Estimates from a network trained on simulations for materials that may not exist (not first-principles results).

Pr-Rh-Ir-Al compound PrRh2IrAl4 [#65] by ML-DFT (r2SCAN) => ħω_p 4.3 eV
La$_6$Ge$_3$TeS$_2$ [No. 12] by ML-r²SCAN+rVV10 => ħω_p 1.2 eV
intermetallic Zr$_2$Al$_4$Tl$_2$In [No. 162] by ML-DFT (r2SCAN) => ħω_p 4.2 eV
zinc gallium carbide Zn$_3$GaC [No. 166] by ML-DFT (r2SCAN) => ħω_p 5.8 eV
Mn2RhPd2 [Cmmm] by ML-DFT (r2SCAN) => ħω_p 4.1 eV
nickel bismuth telluride Ni$_2$BiTe$_2$ [No. 194] by ML-r²SCAN+rVV10 => ħω_p 3.8 eV
intermetallic CoInSn [No. 70] by ML-DFT (r2SCAN) => ħω_p 3.0 eV
intermetallic CaLaRe$_4$ [No. 216] by ML-DFT (r2SCAN) => ħω_p 3.9 eV
intermetallic Ti$_5$InGa$_2$ [No. 140] by ML-DFT (r2SCAN) => ħω_p 1.9 eV
cobalt palladium aluminum telluride Co$_{21}$PdAl$_{17}$Te$_2$ [No. 160] by ML-DFT (r2SCAN) => ħω_p 2.8 eV
tetragonal Heusler Rh$_2$FeSb by ML-DFT (r2SCAN) => ħω_p 5.1 eV
intermetallic Ni$_4$PdPt$_5$ [No. 12] by ML-DFT (r2SCAN) => ħω_p 5.4 eV
V$_2$Fe$_2$Co$_2$SiP [No. 107] by ML-DFT (r2SCAN) => ħω_p 2.5 eV
intermetallic LaMg$_5$Pd$_2$ [No. 71] by ML-DFT (r2SCAN) => ħω_p 5.0 eV
intermetallic Sr$_3$Mg$_4$Sc$_3$Pd$_8$ [No. 12] by ML-DFT (r2SCAN) => ħω_p 3.2 eV
cesium mercury fluoride CsHg$_3$F$_9$ [No. 191] by ML-DFT (r2SCAN) => ħω_p 2.8 eV
La12GaFe6Si3C18 [Pm] by ML-DFT (r2SCAN) => ħω_p 1.1 eV
intermetallic HfTa$_4$Ru [No. 146] by ML-DFT (r2SCAN) => ħω_p 4.0 eV
intermetallic TiCrPd$_6$ [No. 123] by ML-DFT (r2SCAN) => ħω_p 3.2 eV
Ti2MnP4 [Ibam] by ML-DFT (r2SCAN) => ħω_p 2.5 eV
titanium indium nitride Ti$_6$In$_2$N [No. 139] by ML-DFT (r2SCAN) => ħω_p 1.8 eV
Hf$_2$ZrSnPd$_4$Rh [No. 42] by ML-DFT (r2SCAN) => ħω_p 3.3 eV
tantalum niobium vanadium silicide Ta$_2$Nb$_8$V$_3$Si$_3$ [No. 166] by ML-DFT (r2SCAN) => ħω_p 2.8 eV
intermetallic La$_5$Ca$_2$Sn$_2$ [No. 64] by ML-DFT (r2SCAN) => ħω_p 1.5 eV
holmium niobium germanide HoNbGe$_3$ [No. 8] by ML-DFT (r2SCAN) => plasma energy ħω_p (r2SCAN) 2.2 eV
Ti$_3$VGa$_3$Ag$_2$C$_3$ [No. 186] by ML-DFT (r2SCAN) => ħω_p 3.3 eV
intermetallic Mn$_4$CrSn$_3$ [No. 129] by ML-DFT (r2SCAN) => ħω_p 3.5 eV
intermetallic Mg$_{14}$AgAl [No. 123] by ML-DFT (r2SCAN) => ħω_p 6.6 eV
iridium boride Ir$_2$B$_3$ [No. 194] by ML-r²SCAN, from the Fermi surface => average Drude plasma frequency 4.7 eV
intermetallic Sc$_3$RuRh$_2$ [No. 123] by ML-DFT (r2SCAN) => ħω_p 5.0 eV
intermetallic HfNbRhAl [No. 216] by ML-DFT (r2SCAN) => ħω_p 1.0 eV
Mg$_3$Ga$_3$Ni$_2$IrAu$_2$ [No. 164] by ML-DFT (r2SCAN) => ħω_p 5.7 eV